Machine-learning estimates, not calculations

## P6_3/mmc Ho(10-10)/Fm-3m Th(111) junction
surrogate r²SCAN+rVV10 results
work of separation: 2.3 J m-2

## P4/mmm FePt(001)/F-43m GaP(110) junction
surrogate r²SCAN+rVV10 results
remark: this method failed a lab check: work of separation
work of separation: 3.2 J m-2

## P6/mmm YSi2(10-11)/Amm2 BaTiO3(010) junction
surrogate r²SCAN+rVV10 results
remark: this method failed a lab check: work of separation
work of separation: 1.3 J m-2

## Zn(0001) on Si-ended Ti3SiC2(0001) (312 MAX structure)
surrogate r²SCAN+rVV10 results
remark: this method has passed no lab check, and failed one on pairs that react
work of separation: 1.7 J m-2

## P-6m2 WN(0001)/P4/nmm ThOSe(001) junction
surrogate r²SCAN+rVV10 results
remark: this method failed a lab check: work of separation
work of separation: 1.6 J m-2

## Fm-3m Fe3Si(110)/P4/mcc TaTe4(110) junction
surrogate r²SCAN+rVV10 results
work of separation: 1.5 J m-2

## Ni(111)/X1 oxyorthosilicate-structured La2SiO5(−101) interface
surrogate r²SCAN+rVV10 results
remark: this method failed a lab check: a work of adhesion's change between two substrates
work of separation: 1.2 J m-2

## P3121 AlAsO4(01-12) on P41212 SiO2(100)
surrogate r²SCAN+rVV10 results
work of separation: 2.8 J m-2

## Cmcm ScSi(001)/R-3c LaAlO3(10-14) junction
surrogate r²SCAN+rVV10 results
remark: this method failed a lab check: work of separation
work of separation: 1.6 J m-2

## R-3m KSmS2(0001) on I4/mmm Th2N2Te(101)
surrogate r²SCAN+rVV10 results
work of separation: 1 J m-2

## I4/mmm In(001) on Pnma HfSi(210)
surrogate r²SCAN+rVV10 results
work of separation: 1.5 J m-2

## Zn(0001) on Li3PO4(110) (lithiophosphate structure)
surrogate r²SCAN+rVV10 results
remark: this method failed a lab check: a work of adhesion's change between two substrates
work of separation: 0.4 J m-2

## I-4 Ni3P(100)/Fd-3m C(111) junction
surrogate r²SCAN+rVV10 results
remark: this method failed a lab check: work of separation
work of separation: 4.3 J m-2

## Fm-3m DyH2(110)/C2/m BaBiO3(10-1) junction
surrogate r²SCAN+rVV10 results
remark: this method failed a lab check: work of separation
work of separation: 2.8 J m-2

## R-3 Mo3Te4(01-12) on Pbcn V2C(110)
surrogate r²SCAN+rVV10 results
work of separation: 3 J m-2

## Fm-3m CaF2(111)/R-3m Ba2PCl(0001) junction
surrogate r²SCAN+rVV10 results
work of separation: 0.4 J m-2

## R-3 BiI3(01-12)/Fddd RuGa2(010) junction
surrogate r²SCAN+rVV10 results
work of separation: 1 J m-2

## C2/m AlNbO4(110)/I-42d CuGaS2(101) junction
surrogate r²SCAN+rVV10 results
work of separation: 0.5 J m-2

## P4/mbm Ta3B2(100)/Pnma SrCaGe(101) junction
surrogate r²SCAN+rVV10 results
remark: this method failed a lab check: work of separation
work of separation: 2.4 J m-2

## R-3c LaCuO3(11-20)/Cmmm BiTi8O7(010) junction
surrogate r²SCAN+rVV10 results
work of separation: 3.6 J m-2

## P2_1/m Ir4Si5(001)/Fddd TiSi2(111) junction
surrogate r²SCAN+rVV10 results
work of separation: 2.9 J m-2

## P4/mmm TaRu(111)/P4_2/mnm IrO2(110) junction
surrogate r²SCAN+rVV10 results
work of separation: 4.5 J m-2

## Pm-3m LaSn3(100)/C2/m Ga2O3(100) junction
surrogate r²SCAN+rVV10 results
remark: this method failed a lab check: work of separation
work of separation: 0.9 J m-2

## Im-3m Ta(100)/Fm-3m TiN(100) junction
surrogate r²SCAN+rVV10 results
work of separation: 2.9 J m-2

## Mg(0001) on AlN(11−20) (wurtzite structure)
surrogate r²SCAN+rVV10 results
remark: this method failed its lab check
work of separation: 1.6 J m-2

## Sr(001)/rock salt-structured MgO(110) interface
surrogate r²SCAN+rVV10 results
remark: this method failed a lab check: a work of adhesion's change between two substrates
work of separation: 1.5 J m-2

## R3c BiFeO3(11-20)/R-3m NaTmS2(10-14) junction
surrogate r²SCAN+rVV10 results
work of separation: 1.1 J m-2

## Cmmm BiTi8O7(010)/F-43m VFeSb(110) junction
surrogate r²SCAN+rVV10 results
remark: this method failed a lab check: work of separation
work of separation: 2.3 J m-2

## Cmce Ga(001)/Fm-3m CeO2(111) junction
surrogate r²SCAN+rVV10 results
remark: this method failed a lab check: work of separation
work of separation: 1.1 J m-2

## I4/mcm Nb5Ge3(101)/I4/mcm Nb5Si3(101) junction
surrogate r²SCAN+rVV10 results
work of separation: 5.4 J m-2

## P-62m Pd2Si(10-10)/P6_3mc ZnO(10-10) junction
surrogate r²SCAN+rVV10 results
remark: this method failed a lab check: work of separation
work of separation: 1.7 J m-2

## I-42d CuInTe2(001)/I4/mmm Sr2TiO4(001) junction
surrogate r²SCAN+rVV10 results
work of separation: 0.4 J m-2